Surrogate-model predictions

When a monoclinic LuTaO4(010)/monoclinic Zn3Mo2O9(001) junction is calculated with ML-r²SCAN+rVV10, the work per unit area to separate the interface into two free surfaces is 1.29 J/m².
When a hexagonal TaB2(0001)/rhombohedral RbDyO2(10-11) junction is calculated with ML-r²SCAN+rVV10 (remark: this method failed a lab check: work of separation), the work per unit area to separate the interface into two free surfaces is 0.74 J/m².
When an orthorhombic PdF4(010)/cubic HfO2(111) junction is calculated with ML-r²SCAN+rVV10, the work per unit area to separate the interface into two free surfaces is 1.29 J/m².
We ran ML-r²SCAN+rVV10 on a tetragonal Ti5Te4(110)/CsCl-type ErMg(110) junction and found that its work per unit area to separate the interface into two free surfaces is 1.54 J/m².
We ran ML-r²SCAN+rVV10 on a monoclinic Y2SiO5(10-1)/tetragonal Sr3SiO5(101) junction and found that its work per unit area to separate the interface into two free surfaces is 1.51 J/m².
We ran ML-r²SCAN+rVV10 on a cubic SrTiO3(110)/hexagonal CdSe(11-20) junction and found that its work per unit area to separate the interface into two free surfaces is 0.35 J/m².
We ran ML-r²SCAN+rVV10 on a rhombohedral PtTe(0001)/orthorhombic WP2(010) junction and found that its work per unit area to separate the interface into two free surfaces is 0.52 J/m².
When a cubic ScAl3(100)/orthorhombic FeAl3Si2(001) junction is calculated with ML-r²SCAN+rVV10, the work per unit area to separate the interface into two free surfaces is 2.93 J/m².